Machine-learning estimates, not calculations

ML-estimated r²SCAN+rVV10 run on ZrSe3(001) (P2_1/m) deposited on Sr3Ti2O7(001) (I4/mmm) finished: work of separation W_sep = 0.4 J/m^2